# Neural-network predictions for possibly hypothetical materials (not first-principles results)

We ran ML-r2SCAN+U, with HSE06's ε∞ on K2NiTeO6 in P-3m1 and found that its total (electronic + ionic) dielectric constant is 8.